In addition, the ML-estimated Debye temperature of the tin tantalum oxide Sn3Ta2O11 is 536 K.